# Approximate values from a learned model for possibly hypothetical materials (not first-principles results)

[ML-HSE06 with spin–orbit coupling] junction between Ga0.25Al0.75P and Ga0.75Al0.25P, strained to In0.375Ga0.625As (001) (remark: this method failed a lab check): barrier height for holes going from Al0.75Ga0.25P to Al0.25Ga0.75P = -0.29 eV
[ML-HSE06 with spin–orbit coupling] junction between AlSb0.9375P0.0625 and AlSb0.6875As0.3125, strained to InP (001) (remark: this method failed a lab check): barrier height for holes going from AlP0.0625Sb0.9375 to AlAs0.3125Sb0.6875 = 0.21 eV
[ML-HSE06 with spin–orbit coupling] junction between Al0.3125In0.6875P and Ga0.9375In0.0625As, strained to AlP0.625Sb0.375 (001) (remark: this method failed a lab check): barrier height for holes going from In0.6875Al0.3125P to In0.0625Ga0.9375As = -0.63 eV
[ML-HSE06 with spin–orbit coupling] Zn0.1875Cd0.8125Se/In0.5625Ga0.4375As on GaAs(001) (remark: this method failed a lab check): barrier height for holes going from Zn0.1875Cd0.8125Se to In0.5625Ga0.4375As = -0.81 eV
[ML-HSE06 with spin–orbit coupling] In0.4375Ga0.5625As/Cd0.3125Mg0.6875S0.0625Se0.9375 on InP(001) (remark: this method failed a lab check): barrier height for holes going from In0.4375Ga0.5625As to Cd0.3125Mg0.6875S0.0625Se0.9375 = 1.44 eV
[ML-HSE06 with spin–orbit coupling] junction between In0.125Al0.0625Ga0.8125As and In0.25Ga0.75As0.25P0.75, strained to Al0.75Ga0.25As (001) (remark: this method failed a lab check): barrier height for holes going from In0.125Al0.0625Ga0.8125As to In0.25Ga0.75As0.25P0.75 = 0.29 eV
[ML-HSE06 with spin–orbit coupling] junction between Ge0.53125Si0.46875 and Ge0.84375Si0.15625, strained to Ge (110) (remark: this method failed a lab check): barrier height for holes going from Si0.46875Ge0.53125 to Si0.15625Ge0.84375 = -0.19 eV
[ML-HSE06 with spin–orbit coupling] junction between ZnTe0.3125Se0.6875 and AlP0.0625As0.9375, strained to GaAs (110) (remark: this method failed a lab check): barrier height for holes going from ZnSe0.6875Te0.3125 to AlAs0.9375P0.0625 = 0.12 eV